ML estimates (not calculations):

FeAu7 (space group Fm-3m) by ML-r2SCAN => shear modulus 22 GPa
AgAlI3Br (space group Pnma) by ML-r2SCAN+rVV10 => shear modulus 4.8 GPa
TiNb6In2 (space group C2/m) by ML-r2SCAN => shear modulus 51 GPa
LaNpNF (space group Pmn21) by ML-r2SCAN => shear modulus 41 GPa
Ca5La5Sb2Se8 (space group I-4) by ML-r2SCAN+rVV10 => shear modulus 35 GPa
Ti4Zn2Co2Cu8Si (space group P3m1) by ML-r2SCAN => shear modulus 60 GPa
Fr6AlSb3 (space group P21/m) by ML-r2SCAN+rVV10 => shear modulus 7 GPa
Ta6Te21OsRh3 (space group Fd-3m) by ML-r2SCAN => shear modulus 24 GPa